Ni3Pd2Fe (P4/mmm, No. 123), (100) surface / ML-r²SCAN / E_vac − EF: 4.42 eV
Y3Ga8 (C2/m, No. 12), (10-1) surface / ML-r²SCAN / E_vac − EF: 4.02 eV